Values estimated by a neural network for materials that may not exist.

Formula	Theory	Remark	Ideal work of separation (W$_{sep}$) [J/m^2]
Pb(001)/ZnWO$_4$(010)	ML-r²SCAN+rVV10	this method failed a lab check	0.39
Ga(010)/RuO$_2$(100)	ML-r²SCAN+rVV10	this method failed a lab check	2.34
La(111)/Mo$_2$N(100)	ML-r²SCAN+rVV10	this method failed a lab check	2.86
Ru(0001)/TiB(210)	ML-r²SCAN+rVV10	this method failed a lab check	5.03
CuPd(110) on CaF2(110) (fluorite structure)	ML-r²SCAN+rVV10	this method failed a lab check	0.60
RuAl(110)/rock salt-type TaN(110)	ML-r²SCAN+rVV10	this method failed a lab check	4.15
Ag(111)/GaPO$_4$(01−12)	ML-r²SCAN+rVV10	this method failed a lab check	0.68
V(110)/VC(001)	ML-r²SCAN+rVV10	this method failed a lab check	4.54
Ni(111)/Cu$_2$O(111)	ML-r²SCAN+rVV10	this method failed a lab check	2.43
Na(110)/Sc$_2$O$_3$(110)	ML-r²SCAN+rVV10	this method failed a lab check	0.63
Hf(0001)/MgSiN$_2$(100)	ML-r²SCAN+rVV10	this method failed a lab check	3.09
La(001)/LaB$_6$(111)	ML-r²SCAN+rVV10	this method failed a lab check	1.99
Pd(001) on TaB(111) (CrB structure)	ML-r²SCAN+rVV10	this method failed a lab check	4.75
Pt(001)/Ru-ended RuSi(111)	ML-r²SCAN+rVV10	this method failed a lab check	4.34
CuZn(110) on HfGeO4(001) (scheelite structure)	ML-r²SCAN+rVV10	this method failed a lab check	0.70
Re(0001) on B-ended TaB2(0001) (aluminium diboride structure)	ML-r²SCAN+rVV10	this method failed a lab check	4.67
RuAl(110) on TiN(110) (rock salt structure)	ML-r²SCAN+rVV10	this method failed a lab check	3.50
Sr(111)/LiF(001)	ML-r²SCAN+rVV10	this method failed a lab check	0.19
Bi(0001)/B-ended Ta$_2$B(001)	ML-r²SCAN+rVV10	this method failed a lab check	1.30
Mo(110)/AlN(10−10)	ML-r²SCAN+rVV10	this method failed a lab check	2.98
Mg(0001)/corundum-type Ga$_2$O$_3$(11−20)	ML-r²SCAN+rVV10	this method failed a lab check	1.85
Zn(0001)/HfC(110)	ML-r²SCAN+rVV10	this method failed a lab check	3.03
Pd(111)/Ti-ended Ti$_3$AlC$_2$(0001)	ML-r²SCAN+rVV10	this method failed a lab check	5.63
In(101)/Mo-ended SrMoO$_3$(001)	ML-r²SCAN+rVV10	this method failed a lab check	1.15
Ag(001) on K-ended KMgF3(001) (cubic perovskite structure)	ML-r²SCAN+rVV10	this method failed a lab check	0.30
Cu(111)/LiGaO$_2$(010)	ML-r²SCAN+rVV10	this method failed a lab check	1.25
Rh(111)/WO$_2$(100)	ML-r²SCAN+rVV10	this method failed a lab check	2.28
Pb(111)/MgO(110)	ML-r²SCAN+rVV10	this method failed a lab check	0.89
Ga(010) on CeO2(111) (fluorite structure)	ML-r²SCAN+rVV10	this method failed a lab check	1.21
Pb(001)/V$_2$C(111)	ML-r²SCAN+rVV10	this method failed a lab check	1.98
Rh(111)/CeO$_2$(111)	ML-r²SCAN+rVV10	this method failed a lab check	1.79
TiAl(101)/MoN-ended MoN(11−20)	ML-r²SCAN+rVV10	this method failed a lab check	4.06